# Surrogate-model predictions for real and hypothetical materials

## Al2O3–Ti3Sn interface
ML-r2SCAN results
remark: a learned potential made the glass; this method failed a lab check
effective workfunction Φ_eff: 3.86 eV

## Li2NiMn2S6 (No. 12)
ML-r2SCAN results
ΔH_f: -0.93 eV/atom

## CaWO4(001)–Pd(111) interface
ML-r²SCAN+rVV10 with HSE06 band edges results
Schottky barrier Φ_n: 1.77 eV

## CsC6O3NH2Cl2 (P-1), (001) surface, from the bulk band edges
ML-r²SCAN+rVV10 results
valence band maximum below the vacuum level: 5.29 eV

## SrSnO3/Ba0.5Sr0.5HfO3, pseudomorphic on SrTiO3(001)
an ML model of a dielectric-dependent hybrid+SOC results
remark: this method failed a lab check
CBO (Ba0.5Sr0.5HfO3 relative to SrSnO3): 1.61 eV

## (110) LaPtBi3 surface (No. 57)
ML-r2SCAN results
E_surf: 0.52 J/m²

## Bi2Se3(0001) grown on AgAlS2(110)
ML-r²SCAN+rVV10 with HSE06 band edges results
VBO (Bi2Se3 relative to AgAlS2): 0.58 eV

## (210) Sr12Sm4Ge13O44 surface (No. 198), from the bulk band edges
ML-r2SCAN results
remark: 4f levels left out
valence band maximum below the vacuum level: 6.00 eV

## film of AgAuF4(100) on BiGaO3(001)
ML-r²SCAN+rVV10 results
remark: this method failed a lab check
W_sep: 1.03 J/m²

## film of Al0.8Tm0.2O1.5 on Si
ML-r²SCAN with hybrid band edges results
remark: a learned potential made the glass; this method failed a lab check; 4f levels left out
conduction-band offset ΔE_c (Al0.8Tm0.2O1.5 minus Si): 1.62 eV

## glassy Ge0.88Zr0.12O0.71N0.86
ML-r²SCAN with HSE06's shift results
remark: a learned potential made the glass; this method failed a lab check
predicted optical gap E_opt from Tauc extrapolation: 3.23 eV

## NbC(100)–PdSe2 monolayer interface
ML-r²SCAN+rVV10 with HSE06 band edges results
remark: this method failed a lab check
Schottky barrier Φ_n: 0.72 eV

## HgF2(111) grown on ScPdSb(100)
ML-r²SCAN+rVV10 with HSE06 band edges results
VBO (HgF2 relative to ScPdSb): -2.87 eV

## Mn4Ga2FeAs2O13 (No. 1)
ML-r²SCAN+U results
modulus of elasticity in shear: 51 GPa

## AlGaSb2(001) covered by MoB
ML-r2SCAN results
interface energy per unit area: 1.53 J/m²

## N2S3O2 (No. 15)
ML-r²SCAN+U results
predicted bandgap energy: 1.69 eV